Output of a DFT surrogate for real and hypothetical materials:

Calculations on the (010) surface of Li₅Cu₃O₆ [P1, no. 1] with ML-r²SCAN yield an adsorption energy of OH by r2SCAN of 0.60 eV. Calculations on the (110) surface of Ni₂RhPt₈ [C2/m, no. 12] with ML-RPBE yield an adsorption energy of N by RPBE of 0.34 eV. With ML-RPBE, we obtain for the (112̄0) surface of BiSb₃Te₆ [R3m, no. 160] an adsorption energy of H by RPBE of 0.67 eV. Calculations on the (310) surface of Cu₂CdGe₄S₁₀ [I4̄2d, no. 122] with an ML model of the study of adsorption in HSE06 (starting from r2SCAN+rVV10's structures) yield an adsorption energy of O by HSE06 of 1.56 eV. Calculations on the (101̄) surface of Ca₆Y₂Al₄O₁₅ [P2/c, no. 13] with an ML model of the study of adsorption in HSE06+D4 (starting from r2SCAN's structures) yield an adsorption energy of F by HSE06+D4 of -0.57 eV. Calculations on the (219) surface of Ta₂Mo₃ [I4/mmm, no. 139] with ML-RPBE yield an adsorption energy of O by RPBE of -1.96 eV. With ML-RPBE, we obtain for the (101̄2) surface of NaY₂S₃ [P3̄m1, no. 164] an adsorption energy of O by RPBE of -0.54 eV. With ML-r²SCAN, we obtain for the (110) surface of Pd2PtBi [Fm-3m] an adsorption energy of OH by r2SCAN of 0.55 eV.